Machine-learning estimates, not calculations

At the ML-estimated HSE06 hybrid DFT level, W on Zr's site next to interstitial H in monoclinic ZrO2 [P21/c] shows a complex binding energy for W_{Zr}′ + H_{i}′ -> (W_{Zr}–H_{i})′′ (> 0 is attractive) of 0.04 eV. At the surrogate HSE06 hybrid DFT level, a nearest-neighbor Mg_{Hf}–W_{Zr} pair in ordered Hf0.5Zr0.5O2 [Pc] (atomically ordered alloy) shows a complex binding energy for Fermi energy at mid-gap (> 0 is attractive) of 0.93 eV. At the ML-HSE06 hybrid DFT level, interstitial H next to interstitial Ni in monoclinic HfO2 [P21/c] shows a complex binding energy for H_{i}′ + Ni_{i}× -> (H_{i}–Ni_{i})′ (> 0 is attractive) of 0.46 eV. According to estimated HSE06 hybrid DFT, P on N's site next to Te on N's site in wurtzite GaN [P63mc] has a complex binding energy for P_{N}× + Te_{N}• -> (P_{N}–Te_{N})• (> 0 is attractive) of 0.05 eV. At the ML-estimated HSE06 hybrid DFT level, Na on Si's site next to Sb on Si's site in β-Si3N4 [P63/m] shows a complex binding energy for Na_{Si}′′′ + Sb_{Si}′ -> (Na_{Si}–Sb_{Si})′′′′ (> 0 is attractive) of -0.78 eV. According to ML-predicted HSE06 hybrid DFT, Ag on C's site next to Ti on Si's site in 4H-SiC [P63mc] has a complex binding energy for Fermi energy at the valence band edge (> 0 is attractive) of 0.96 eV. At the surrogate HSE06 hybrid DFT level, Al on Ga's site next to Si on As's site in zinc-blende GaAs [F-43m] shows a complex binding energy for neutral defects (> 0 is attractive) of -0.09 eV. At the ML-estimated HSE06 hybrid DFT level, a nearest-neighbor Cu_{Sn}–Sr_{Sn} pair in alpha-stannous oxide shows a complex binding energy for Cu_{Sn}′ + Sr_{Sn}× -> (Cu_{Sn}–Sr_{Sn})′ (> 0 is attractive) of 0.17 eV. According to ML-HSE06 hybrid DFT, a nearest-neighbor B_{Si}–Fe_{Si} pair in alpha-quartz silicon dioxide [P3_221] has a complex binding energy for neutral defects (> 0 is attractive) of 1.06 eV. According to ML-estimated HSE06 hybrid DFT, a nearest-neighbor Be_{i}–Si_{i} pair in diamond cubic silicon [Fd-3m] has a complex binding energy for Be_{i}× + Si_{i}•• -> (Be_{i}–Si_{i})•• (> 0 is attractive) of 1.7 eV. According to estimated HSE06 hybrid DFT, a nearest-neighbor Cl_{O}–S_{O} pair in zircon-type ZrSiO4 has a complex binding energy for neutral defects (> 0 is attractive) of 0.34 eV. According to ML-predicted HSE06 hybrid DFT, a nearest-neighbor C_{O}–Zr_{Mg} pair in rock-salt magnesia has a complex binding energy for C_{O}•••• + Zr_{Mg}•• -> (C_{O}–Zr_{Mg})•••••• (> 0 is attractive) of -2.67 eV. According to ML-HSE06 hybrid DFT, Fe on Al's site next to interstitial Be in alpha-Al2O3 [R-3c] has a complex binding energy for Fe_{Al}′ + Be_{i}•• -> (Fe_{Al}–Be_{i})• (> 0 is attractive) of 1.73 eV. According to ML-HSE06 hybrid DFT, a nearest-neighbor Cl_{Ge}–Y_{Ge} pair in germanium-I has a complex binding energy for Cl_{Ge}• + Y_{Ge}′ -> (Cl_{Ge}–Y_{Ge})× (> 0 is attractive) of 1.61 eV.